Estimates from a network trained on simulations for known or invented materials (not first-principles results)

Ge1 Ni1 Sc1 (space group P-62m), (10-10) slab / ML-DFT-r2SCAN / surface energy 1.88 J/m2
Cs1 F6 Ga3 O6 S2 (space group P6_3mc) / ML-DFT-r2SCAN / formation energy -2.26 eV/atom
RhTa electrode on a-HfSiO4 / ML-DFT-r2SCAN (remark: a learned potential made the glass; this method failed a lab check) / effective work function 4.31 eV
La0.5Bi0.5Al0.75Sc0.25O3/PbTiO3 on NaSbO3(001) / an ML model of a dielectric-dependent hybrid with spin–orbit coupling (remark: this method failed a lab check) / electron barrier from the first layer into the second -0.95 eV
Ta5B6/AlN(0001) / ML-DFT-r2SCAN / interface energy 2.88 J/m²
Al2 Ga1 Ir3 S3 Se6 (space group I-42m) / ML-r²SCAN+rVV10 / mean lattice thermal conductivity with one isotope of each element at 300 K by the Boltzmann equation in r2SCAN 16.6 W/(m K)
amorphous Si0.47Y0.38B0.15O0.661N0.716 / ML-r²SCAN+rVV10 (remark: a learned potential made the glass) / density 3.82 g/cm³
amorphous Fe80Co20 / ML-DFT-r2SCAN (remark: a learned potential made the glass) / formation energy 0.08 eV/atom
Ag2 Cd1 Lu1 (space group Fm-3m) / ML-DFT-r2SCAN (remark: without LO-TO splitting) / highest zone-center phonon 134 cm-1
LaGaO3(110) (Pnma)/BaAs2O6(11-20) (P-31m) heterojunction / ML-r²SCAN+rVV10 with HSE06 band edges / valence offset (film less substrate) 0.89 eV
film of Cr(110) on MgCO3(10−14) / ML-r²SCAN+rVV10 with HSE06 band edges / electron barrier 2.33 eV
Ca1 Ni9 Sc2 (space group R-3m) / ML-DFT-HSE06 / estimated band gap 0.00 eV
Ba2 O18 Pt7 (space group P-1) / ML-DFT-HSE06 / estimated band gap 0.15 eV
W (space group Pm-3n), dilute Si dopant / ML-DFT-r2SCAN / heat of solution from its element 0.19 eV
junction between NaNbO3 and K0.5Na0.5NbO3, coherently strained to (001)-oriented K0.5Na0.5Ta0.5Nb0.5O3 / an ML model of a dielectric-dependent hybrid with spin–orbit coupling (remark: this method failed a lab check) / hole barrier from the first layer into the second -0.03 eV
P4/mbm Hf3Ge2(100) on P-31m InSiTe3(0001) / ML-r²SCAN+rVV10 with HSE06 band edges (remark: this method failed a lab check) / electron barrier 0.16 eV